Machine-learning estimates, not calculations

cubic LuPd(111) on a rhombohedral RbHoSe₂(10-14) substrate was studied in ML-predicted r2SCAN+rVV10 (remark: this method failed a lab check: work of separation), where its ideal work of separation equals 1.15 J/m2.
V(110) on Li3PO4(010) (lithiophosphate structure) was studied in ML-predicted r2SCAN+rVV10 (remark: this method failed a lab check: a work of adhesion's change between two substrates), where its ideal work of separation equals 0.97 J/m2.
Within ML-predicted r2SCAN+rVV10, P6/mmm TiB2(10-12) on P21/c HfO2(11-1) (remark: this method failed a lab check: work of separation) is found to have an ideal work of separation of 1.89 J/m2.
cubic SrHg(100) on an orthorhombic Ta₃N₅(001) substrate was studied in ML-predicted r2SCAN+rVV10 (remark: this method failed a lab check: work of separation), where its ideal work of separation equals 1.95 J/m2.